Estimated by a model fitted to DFT

[surrogate r2SCAN+rVV10] I4/mmm Bi2O2Se(103) on P4/nmm NdOCl(001): work of separation (WoS) = 0.54 J/m²
[surrogate r2SCAN+rVV10] tetragonal MnAl(201) on cubic Li3Sb(110) (remark: this method failed a lab check: work of separation): work of separation (WoS) = 1.43 J/m²
[surrogate r2SCAN+rVV10] P63/mcm Zr5Si3(10-10) on Pnma Ca3SiO(001) (remark: this method failed a lab check: work of separation): work of separation (WoS) = 1.26 J/m²
[surrogate r2SCAN+rVV10] Fm-3m HgPo(100) on Pm-3m ScRh3(100): work of separation (WoS) = 2.81 J/m²
[surrogate r2SCAN+rVV10] tetragonal CuInS2(110) on rhombohedral Sr2NBr(10-14): work of separation (WoS) = 0.81 J/m²
[surrogate r2SCAN+rVV10] fcc Au(111) on cubic SrTl(111): work of separation (WoS) = 1.94 J/m²
[surrogate r2SCAN+rVV10] rhombohedral Bi3Se4(0001) on AlB2-type YSi2(10-11): work of separation (WoS) = 0.67 J/m²
[surrogate r2SCAN+rVV10] C49 ZrSi2(001) on tetragonal HfO2(100) (remark: this method failed a lab check: work of separation): work of separation (WoS) = 1.31 J/m²
[surrogate r2SCAN+rVV10] cubic LaSb(100) on cubic PdCu3(100): work of separation (WoS) = 2.07 J/m²
[surrogate r2SCAN+rVV10] cubic TaN(100) on B2 TiRe(111): work of separation (WoS) = 4.4 J/m²
[surrogate r2SCAN+rVV10] hexagonal Ti2AlC(0001) on α-Pa(110): work of separation (WoS) = 3.75 J/m²
[surrogate r2SCAN+rVV10] hcp Tl(10-11) on hexagonal CdSe(10-10) (remark: this method failed a lab check: work of separation): work of separation (WoS) = 0.53 J/m²
[surrogate r2SCAN+rVV10] tetragonal Hf5Te4(110) on grossite CaAl4O7(110) (remark: this method failed a lab check: work of separation): work of separation (WoS) = 1.33 J/m²
[surrogate r2SCAN+rVV10] orthorhombic Au2O3(010) on β-K2SO4(001): work of separation (WoS) = 0.65 J/m²
[surrogate r2SCAN+rVV10] pyrite-type CuS2(100) on fcc Pt(100): work of separation (WoS) = 2.15 J/m²
[surrogate r2SCAN+rVV10] Pbcn FeAl3Si2(001) on Fm-3m YPo(100): work of separation (WoS) = 1.86 J/m²
[surrogate r2SCAN+rVV10] ZrO2(001) (baddeleyite structure)/La(001) interface (remark: this method failed a lab check: a work of adhesion's change between two substrates): interfacial cleavage energy = 1.94 J/m²
[surrogate r2SCAN+rVV10] cubic TiW(111) [bcc (111)] on orthorhombic YSi(010): work of separation (WoS) = 3.26 J/m²
[surrogate r2SCAN+rVV10] P63/mmc Hf3Al3C5(0001) on I4/mcm Pt3Ge(101): work of separation (WoS) = 4.38 J/m²
[surrogate r2SCAN+rVV10] hexagonal BeO(10-10) on rhombohedral TlSbTe2(0001): work of separation (WoS) = 0.29 J/m²
[surrogate r2SCAN+rVV10] bcc Li(110) on orthorhombic YAlO3(110) (remark: this method failed a lab check: work of separation): work of separation (WoS) = 1.46 J/m²
[surrogate r2SCAN+rVV10] monoclinic CuAl(001) on tetragonal InGaAs2(001) [zincblende (100)] (remark: this method failed a lab check: work of separation): work of separation (WoS) = 1.77 J/m²
[surrogate r2SCAN+rVV10] CsCl-type TmTl(110) on cubic AlP(100) (remark: this method failed a lab check: work of separation): work of separation (WoS) = 1.94 J/m²
[surrogate r2SCAN+rVV10] body-centered tetragonal In(001) on rhombohedral RbTmS2(0001) (remark: this method failed a lab check: work of separation): work of separation (WoS) = 0.25 J/m²